However they are worded, all statements below give machine-learned estimates of the named method's results, not calculations or measurements. Some random noise has been added.

Based on surrogate HSE06, the binding energy (separated minus paired, all defects neutral) for Ni at an interstitial site as a nearest neighbour of substitutional H on the C site in 4H-SiC is estimated at about 4.8 eV.
The surrogate HSE06 result for the neutral complex binding energy of the Cr-on-Hf substitution with Cd at a site normally held by Hf as its nearest neighbour in HfO2 (Pca21) is about 1.80 eV.
Surrogate HSE06 puts the binding energy (separated minus paired, all defects neutral) for a pair of adjacent defects in SnO (P4/nmm) comprising the P_O substitutional defect and the Au-on-Sn substitution at about 0.9 eV.
Next is Al at an interstitial site and interstitial Zn in adjacent positions in the rutile TiO2 lattice, where surrogate HSE06 puts the neutral-state binding energy at -0.71 eV.
Surrogate HSE06 predicts the defect-pair binding energy for an empty O lattice site as a nearest neighbour of a single F atom replacing O in rutile TiO2 (remark: all defects neutral) to be about -0.10 eV.
For the Au-on-Be substitution as a nearest neighbour of a single Li atom replacing Be in wurtzite BeO, the defect binding energy (pair and separate parts all uncharged, positive means bound) at the surrogate HSE06 level of theory is 1.6 eV.
For the neutral complex binding energy of the nearest-neighbour pair of substitutional Re on the In site and C occupying one In site in InP (F-43m), surrogate HSE06 yields about 0.80 eV.
The surrogate HSE06 functional places the pair binding strength (energy by which the neutral pair lies below its separate neutral constituents) for Se at a site normally held by Mo with an adsorbed B atom as its nearest neighbour in monolayer MoTe2 at 0.7 eV.
